Estimated by a model fitted to DFT

* V(110) bonded to Y-terminated aluminium diboride-structured YB2(11−21): surrogate r2SCAN+rVV10 (remark: this method has passed no lab check, and failed one on pairs that react) work of separation 2.6 J/m²
* LaRh(010)/SrNbO3(010) interface: surrogate r2SCAN+rVV10 work of separation 2.83 J/m²
* SnF3(100)/CuPN2(101) interface: surrogate r2SCAN+rVV10 work of separation 0.81 J/m²
* Fe(110) bonded to rock salt-structured VC(001): surrogate r2SCAN+rVV10 (remark: this method has passed no lab check, and failed one on pairs that react) work of separation 3.73 J/m²
* Zn(0001) on ZrO2(101) (tetragonal zirconia structure): surrogate r2SCAN+rVV10 (remark: this method failed a lab check: a work of adhesion's change between two substrates) work of separation 0.5 J/m²
* NiSb2(010)/CdTe(110) interface: surrogate r2SCAN+rVV10 (remark: this method failed a lab check: work of separation) work of separation 0.51 J/m²
* CrB4(100)/ZnSnSb2(100) interface: surrogate r2SCAN+rVV10 (remark: this method failed a lab check: work of separation) work of separation 2.37 J/m²
* ZrRh3(100)/ZrS(001) interface: surrogate r2SCAN+rVV10 work of separation 2.44 J/m²